Output of a DFT surrogate for known or invented materials

I4/mcm Zr2Ni(101) deposited on Fm-3m MgO(100); ML-r2SCAN+rVV10 (remark: this method failed a lab check); work of separation 1.17 J/m²
P63/mmc BN(0001) deposited on P-3m1 TiSe2(0001); ML-r2SCAN+rVV10 (remark: this method failed a lab check); work of separation 0.31 J/m²
Cmc21 Ag2GeS3(100) on Cmcm CaTi2O4(001); ML-r2SCAN+rVV10 (remark: this method failed a lab check); work of separation 1.46 J/m²
Fm-3m InTe(111) on P63/mmc Ti(0001); ML-r2SCAN+rVV10 (remark: this method failed a lab check); work of separation 2.60 J/m²
R-3m Ca2PI(0001) deposited on I41/amd Mg2NF(001); ML-r2SCAN+rVV10 (remark: this method failed a lab check); work of separation 0.17 J/m²
C2/m In2Ge2O7(010) deposited on F-43m BP(110); ML-r2SCAN+rVV10 (remark: this method failed a lab check); work of separation 1.67 J/m²
I4/mmm In(101) deposited on P4/nmm SrTiN2(001); ML-r2SCAN+rVV10 (remark: this method failed a lab check); work of separation 0.86 J/m²
P-43m Cu3TaTe4(100) deposited on P-3m1 CaZn2P2(0001); ML-r2SCAN+rVV10 (remark: this method failed a lab check); work of separation 0.75 J/m²